# Values estimated by a neural network (not first-principles results)

formula  space group  method  static εr
CaSr2(PO4)2  #166  ML-r2SCAN  17.3